Neural-network predictions for possibly hypothetical materials (not calculations):

ML-r²SCAN gives CuNiRh in Imma, #74 an enthalpy of formation of 0.1 eV/atom.
ML-r²SCAN gives the MoBe31C16 (111) surface in I-43m, #217 an energy of adsorption of OOH (r²SCAN meta-GGA) of 2.3 eV.
ML-r²SCAN gives Pd solute in Au at 800 K a free energy of solute segregation to grain boundaries of -0.1 eV.
ML-r2SCAN+rVV10 with HSE06 band edges gives Pm-3m LaB6(111) on Fm-3m PbSe(111) (remark: this method failed a lab check) an electron injection barrier of -0.2 eV.
ML-r²SCAN predicts that the TlAgZn2As2Se6 (011) surface in I222, #23 has an ionisation energy of 5.4 eV.
ML-r²SCAN gives NaAgF4 in P21/c an electron effective mass of 5 m_0.
ML-r2SCAN+rVV10 with HSE06 band edges predicts that I4/mmm Ba4As2O(001) on I-42d AgGaS2(101) has a valence band offset (film relative to the substrate) of 1.3 eV.
ML-r²SCAN gives Pt3Zr3Ru2 in P4/mmm, #123 a modulus of elasticity in shear of 78 GPa.
ML-r²SCAN predicts that the Li3Ca2USe6 (001) surface in Imma, #74 has a specific surface energy of 0.4 J/m².
ML-r²SCAN gives the SrCu4O3 (010) surface in Cmcm, #63 (from the bulk band edges) an ionisation energy of 3.2 eV.
ML-r2SCAN+rVV10 predicts that the Si2N2O(110)/SiGe(110) interface (remark: this method failed a lab check) has a work of separation per unit area of 1.7 J/m².
ML-r2SCAN+rVV10 predicts that amorphous Cr52Ti36Si12 oxide (remark: a learned potential made the glass) has an E_form of -2.6 eV/atom.
ML-r2SCAN+rVV10 with HSE06 band edges predicts that an Ag2F(01-11)/SrBi2Ta2O9(100) Schottky contact (remark: this method failed a lab check) has an electron injection barrier of 0.8 eV.
ML-r²SCAN predicts that amorphous B0.63Ca0.29Al0.08O0.622N0.489 (remark: a learned potential made the glass) has an εs of 8.
ML-r²SCAN predicts that La2Zn3Al4Sn in P-4m2, #115 has a plasma frequency of 3.3 eV.
ML-r²SCAN gives CdZnSeS in R3m, #160 (T/K = 300) an isotopically pure lattice thermal conductivity of 9 W m-1 K-1.
ML-r²SCAN gives SrNi2Al9 in P6/mmm, #191 (remark: without LO-TO splitting) a highest-frequency Γ mode without LO–TO splitting of 449 cm⁻¹.
ML-HSE06 with spin–orbit coupling gives the Zn0.625Cd0.375S–Al0.875Ga0.125P heterointerface grown on GaAs(001) (remark: this method failed a lab check) a valence band offset (first layer relative to the second layer) of -0.7 eV.
ML-r2SCAN+rVV10 gives amorphous 84HfO2·16SrO (remark: a learned potential made the glass) a Young modulus of 127 GPa.
ML-r²SCAN predicts that YMgAgF2 in Imm2, #44 has a modulus of elasticity in shear of 24 GPa.
ML-r²SCAN gives Y5InGa2 in I4/mcm, #140 a predicted Eg of 0.0 eV.
ML-r²SCAN predicts that a-SiO2/(Yb,Zr)Ox/a-HfO2 (Yb:Zr = 75:25 in the interlayer) (remark: a learned potential made the glass; this method failed a lab check; the HfO2 is largely crystalline) has a Vth change of -0.20 V.
ML-r²SCAN predicts that NbS on ZnSe(110) has a γ_int of 0.2 J/m².
ML-r²SCAN gives Li3CaSbO5 in P-1, #2 a static εr of 13.